# ML estimates for real and hypothetical materials (not first-principles results)

According to ML-r2SCAN meta-GGA, Ac2AlAu4GaSn2 (P-31m) has a B0 of 82 GPa.
According to ML-r2SCAN meta-GGA, CuH10O16V8 (P-1) has an estimated VBM–CBM gap of 0.27 eV.
At the ML-r2SCAN meta-GGA level, Ho2MoC2 (P42/mnm) shows a B0 of 152 GPa.
At the ML-r2SCAN with hybrid band edges level, a film of Ba0.8Ge0.2O1.2 on ML MoS2 (remark: a learned potential made the glass; this method failed a lab check) shows an electron tunneling barrier of 3.05 eV.
According to ML-r2SCAN with HSE06 band edges, sulfur at the oxygen position (S_O) in AsInO4 (C2/c) (remark: further charges may be stable) has a charge-state transition level (+1/0) referenced to the VBM of 1.54 eV.
At the ML-r2SCAN with HSE06's shift level, amorphous Si53Ca43B4 oxide (remark: a learned potential made the glass; this method failed a lab check) shows an estimated Tauc optical gap of 6.43 eV.
At the ML-r2SCAN+rVV10 level, KCaBiCl6 (P-31c) shows an estimated VBM–CBM gap of 4.68 eV.
At the ML-r2SCAN meta-GGA level, KLiZnSe2 (I-4m2) shows a lattice contribution to the thermal conductivity at 300 K (directional average, single isotope per element, r2SCAN + BTE) of 2.05 W/m-K.
According to ML-r2SCAN meta-GGA, the (010) surface of Mg8Zn6Cu4Ag15 (Cmmm) has a surface energy of 0.95 J m⁻².
At the ML-r2SCAN meta-GGA level, AlCaIrSr (Amm2) shows an enthalpy of formation of -0.46 eV per atom.
At the ML-r2SCAN+U level, La2Mg2Mn3O12Zn2 (Pbcn) shows an effective mass of holes of 2.46 m_e.
At the ML-r2SCAN on a learned potential's paths level, Si migration by the interstitial mechanism in MoTc2Si (Fm-3m) (path: the easiest) shows a diffusion barrier of 1.05 eV.